Neural-network predictions (not first-principles results):

ML-r2SCAN meta-GGA run on Sn2Hg3Li4Se9 [P1, #1] (remark: without LO-TO splitting) finished: highest phonon wavenumber at q = 0 (without LO–TO splitting) = 354 1/cm
ML-r2SCAN and r2SCAN+rVV10 run on SnAl3Na3Se7 [Cm, #8] finished: static dielectric constant κ = 13.6
ML-r2SCAN+rVV10 with HSE06 band edges run on ZnO(10−10)/Ir(111) interface finished: Φ_Bn = 0.52 eV
ML-r2SCAN meta-GGA run on CaMg2N2 [P-3m1], (01-11) surface finished: ionization potential (IP) = 3.21 eV